Machine-learning estimates, not calculations

α-Al2O3, Te substituting for O immediately neighbouring the C_O substitutional defect by estimated HSE06 -> binding energy (positive if they attract) (C_O(+4) + Te_O(+2) → C_O–Te_O(+6)) 0.68 eV
wurtzite ZnO, Ag at a Zn site paired with Zr on the Zn site by ML-predicted HSE06 (remark: shallow levels aren't counted) -> position of the +2/+1 level above the VBM 0.33 eV